Estimated by a model fitted to DFT

According to surrogate r2SCAN+rVV10, silicon ditelluride (10-10) (P-3m1)/Nb2B3(010) (Cmcm) has a work of separation of 2.86 J/m².